Estimates, from a fitted model

# ML-estimated shear modulus [GPa]; ML-estimated nanoindentation hardness [GPa]; ML-estimated formation enthalpy [eV/atom]; ML-estimated room-temperature thermal conductivity [W/(m K)]; ML-estimated fusion temperature [K]
CdGa is 13.1, 0.80, -0.01, 66, 387
GdB2Sn2 is 54, 5.5, -0.40, 22.2, 1552
AgPbCl3 is 8.1, 0.34, -1.0, 0.290, 613
NdFe2Mn2 (P-1) is 37.5, 4.5, -0.05, 5.5, 1340
YNiIn is 34.6, 4.1, -0.54, 13.2, 1447
Cr2In3Fe2Au6 is 28.9, 2.4, -0.10, 10.1, 1036
CsP is 7.5, 1.3, -0.55, 0.90, 909
CrCuO is 53, 5.1, -1.1, 9.4, 1561
ZrMnW is 73, 10, -0.13, 12.8, 2092
O12Te3Yb is 53, 8, -1.5, 4.19, 1286
Fe3Se is 36.2, 4.3, -0.09, 3.66, 1191
ZrOs1.25Sb0.75 is 87, 7.9, -0.58, 7.5, 2226
Fe1.22Co2.78 is 76, 1.9, -0.06, 111, 1693
BrCl5 is 4.10, 0.45, -0.14, 0.97, 189
LaCuP2 (Pbcm) is 47.6, 4.3, -1.0, 12.4, 1518
Cs3KSe2O8 is 12.2, 1.3, -1.7, 0.98, 982